compound; space group; system; functional; remark; result
ReGa4Zn3N8; #166; -; ML-r2SCAN meta-GGA; -; formation energy -0.12 eV per atom
Mg11RbSe8S4; #1; -; ML-HSEsol; -; predicted band gap 1.76 eV
PdZnSeO6; #6; -; ML-r2SCAN+rVV10; -; hole mass 3.21 m_e
V3Sb on SiGe(001); -; -; ML-r2SCAN with HSE06 band edges; this method failed a lab check; electron barrier 0.64 eV
amorphous La97P3 oxide; -; -; ML-r2SCAN with HSE06's shift; "a learned potential made the glass; this method failed a lab check"; predicted Tauc gap 4.83 eV
Na3NdB2O6; #14; -; ML-HSE06 hybrid DFT; -; electronic permittivity 2.66
As0.49Sb0.12S0.39 glass; -; -; an ML model of a learned potential; -; density 3.80 g/cm³
NaYMg2S4; P-3m1; (0001) surface; ML-r2SCAN meta-GGA; -; ionization energy 3.19 eV